Surrogate-model predictions for materials that may not exist.

amorphous H55N7Si38 (density 2.176 g/cm³) | ML-r²SCAN (remark: a learned potential made the glass) | static dielectric constant 9.4
P-1 HfZrO4(101) [baddeleyite (-101)]/P-1 In4Sn3O12(100) junction | ML-r²SCAN+rVV10 (remark: this method failed a lab check) | work of separation 2.06 J/m²